Estimates, from a fitted model

For each compound: ML-estimated band gap [eV]; ML-estimated formation energy [eV/atom]; ML-estimated volume per atom [Å³]; ML-estimated heat conductivity [W/(m K)]
KTi5BO12: 3.21 -3.13 12.06 2.27
LiYV2I2O12: 2.69 -1.89 13.60 1.39
Zn2Cu4SiGe2Se10: 1.50 -0.46 21.9 1.68
Rb2SnI5Br: 1.41 -1.08 41.5 0.388
KYSe2: 3.27 -2.02 28.6 3.20
CuAl0.1Ga0.9Te2: 1.35 -0.37 26.9 4.62
KInCO3F2: 5.06 -2.18 13.88 1.89
Rb2SnCl5.4Pt0.6: 2.10 -1.59 29.4 0.57
Sn(MoO4)2: 3.47 -1.90 15.31 3.86
Cs2ReH6: 3.43 -0.21 18.36 1.47
La0.39Y0.61H3: 2.28 -0.62 10.26 3.82
SmHO0.2Se0.8: 2.00 -1.75 17.05 2.47
TeCr3Se7I6: 1.00 -0.36 30.3 0.75
SrCu2SnSe4: 1.59 -0.82 25.1 0.86
TlSb(PS3)2: 2.30 -0.38 24.4 0.81
YSeBr: 3.09 -2.17 30.4 2.79